# Neural-network predictions for known or invented materials (not calculations)

[ML-r2SCAN+rVV10] CeMgSb2 (Immm, #71), (011) facet: surface energy γ = 0.78 J m⁻²